Approximate values: calculated results with some random noise added.

Based on approximate hybrid DFT (HSE06), the trap level E_t − E_v (+/-) for N on O's site next to a vacancy of O in HfSiO4 (I41/amd) is estimated at about 3.8 eV.
We consider amorphous Y0.7Al0.3O1.09N0.27/1L-WS2 (remark: a learned potential made the glass; this method failed its lab check), for which the approximate r2SCAN with hybrid band edges conduction band offset of Y0.7Al0.3O1.09N0.27 with respect to WS2 is about 3.16 eV.
In approximate HSE06 + spin-orbit coupling, the valence band offset of Si with respect to Si0.125Ge0.84375Sn0.03125 associated with Si/Si0.125Ge0.84375Sn0.03125 on Si(110) is about -1.0 eV.
For the La(Hf)-F(O) associate in monoclinic HfO2 (P21/c), we find the approximate DFT (r2SCAN) lowest total energy found for defects 3.73 Å apart minus that of the nearest pair in the 0 charge state to be about 0.4 eV.
Next is Te on Sb's site next to interstitial H in zinc-blende GaSb (F-43m) (remark: the host may rearrange around Te_Sb–H_i(0)), where approximate hybrid DFT (HSE06) puts the pair binding energy for neutral pair from neutral constituents (positive means attraction) at about 1.5 eV.
For the interface segregation energy with respect to a bulk-like site in In0.5Ga0.5P of iron incorporated on aluminum, gallium or indium sites at the interface between In0.5Al0.5P and the In0.5Ga0.5P(001) substrate (1.55×10¹⁴/cm²), approximate DFT (r2SCAN) yields 0.0 eV.
Property: pair binding energy for neutral pair from neutral constituents (positive means attraction); system: Al on Ga's site next to Fe on Ga's site in beta-Ga2O3 (C2/m); approximate hybrid DFT (HSE06) value: 0.2 eV.
What does approximate hybrid DFT (HSE06) give for the trap depth E_c − E_t (0/-) of Na on Cu's site next to interstitial H in Cu2O (Pn-3m) (remark: Na_Cu–H_i(-1) is lower with its parts further apart)? 0.70 eV.
Checked the approximate DFT (r2SCAN) E_seg at the most stable site for S in Ni at 550 K and got -1.49 eV.
In the approximate DFT (r2SCAN) description of V(Te) in ZnTe (remark: v_Te can rearrange into a lower defect), the metastable trap level E_t − E_v (2+/+) is 1.0 eV.
Here the trap level E_t − E_v (4+/2+) for C on N's site next to Ca on Ga's site in wurtzite GaN (P63mc) (remark: C_N–Ca_Ga(+4) may not be converged) is given by approximate DFT (r2SCAN) as 0.11 eV.
